According to ML-HSE06 hybrid DFT, Zn$_2$CuSeO$_6$ in I4/mmm has an electronic permittivity of 4.3.
At the ML-r2SCAN meta-GGA level, Ba$_2$CeO$_4$ in Pbam shows an electronic permittivity of 4.2.
According to ML-HSE06 hybrid DFT, Mg5V3O12F in P-1 has an electronic permittivity of 3.1.
At the ML-HSE06, on the structure from r2SCAN+U level, Na$_5$Sr$_2$AlF$_{12}$ in P$\bar{1}$ shows an electronic permittivity of 1.9.
According to ML-r2SCAN and r2SCAN+rVV10, K$_2$Sn$_2$S$_5$ in C2/c has an electronic permittivity of 5.0.
At the ML-r2SCAN meta-GGA level, ordered Na$_{0.5}$K$_{0.5}$AlF$_4$ in C2 shows an electronic permittivity by r2SCAN of 1.9.
According to ML-r2SCANh, NaAlO2 in Ima2 has an electronic permittivity of 2.4.
At the ML-HSE06 hybrid DFT level, Sn$_2$TiO$_4$ in Pnma shows an electronic permittivity of 5.1.